Neural-network predictions for known or invented materials.

[ML-r²SCAN] CuIn3P4 (Pmn21): interband ε2 (2 eV) = 3.80